Rough figures, taken from calculations and perturbed at random.

If you need the dopant segregation energy referenced to the bulk for the boron dopant replacing silicon at site 1 of atomic plane 4 (coordinated by 4 Si) at the interface between silicon and amorphous Ti0.50Si0.50, sample 6, approximate HSE06+SOC gives -0.6 eV.
The approximate r2SCAN (VASP, unrelaxed, k points: 10) number for the dopant segregation energy referenced to the bulk of P for Si in plane 5 (site 1, with 4 Si as neighbours) at a contact of amorphous Ti0.50Si0.50 on Si, sample 17 is -0.10 eV.
Modelling an amorphous Ti0.33Si0.67 contact on Si (sample 3) with B in place of the Si atom at site 3 in the film (adjacent to 2 Ti and 4 Si) with approximate r2SCAN (Ansatz, on VASP's structure), one finds that the dopant segregation energy referenced to the bulk is -0.51 eV.
Estimated dopant segregation energy referenced to the bulk for substitutional Sb on Ge site 3 of plane 4, with 1 Ge and 3 Si nearest neighbors, in sample 6 of an amorphous Ti0.50(Si,Ge)0.50 contact to Si0.5Ge0.5 (approximate r2SCAN (VASP, relaxed, spin orbit: False)): -0.24 eV.
Approximate HSE06 (VASP, unrelaxed) puts the dopant segregation energy referenced to the bulk for the antimony dopant replacing silicon at site 1 of atomic plane 2 (coordinated by 4 Si) at the interface between silicon and amorphous Co0.50Si0.50, sample 2 at -1.45 eV.
Turning to an amorphous Ti0.33Si0.67 contact on Si (sample 4) with Ga in place of the Si atom at site 14 in the film (adjacent to 6 Ti and 2 Si), the approximate r2SCAN (VASP, relaxed) dopant segregation energy referenced to the bulk amounts to -0.41 eV.
For the arsenic dopant replacing silicon at site 1 of atomic plane 1 (coordinated by 4 Si) at the interface between silicon and amorphous Pt0.50Si0.50, sample 1, the dopant segregation energy referenced to the bulk expected from approximate HSE06 (VASP, unrelaxed) is -0.7 eV.
Using approximate r2SCAN (Ansatz, unrelaxed), we find that the dopant segregation energy referenced to the bulk for B_Si on the film side of the a-Ti0.50(Si,Ge)0.50/Si0.5Ge0.5 contact (wide sample 9, site 4, neighbors: 3 Ti + 1 Ge + 2 Si) is -0.09 eV.
What does approximate HSE06+SOC give for the dopant segregation energy referenced to the bulk of S_Si in the amorphous layer of the a-Ti0.50(Si,Ge)0.50/Si0.5Ge0.5 contact (wide sample 1, site 1, neighbors: 3 Ge + 1 Si)? -2.7 eV.
The dopant segregation energy referenced to the bulk obtained with approximate HSE06 (VASP, unrelaxed, k points: 4) for B for Si in plane 1 (site 3, with 3 Co and 2 Si as neighbours) at a contact of amorphous Co0.50Si0.50 on Si, sample 4 is -0.41 eV.
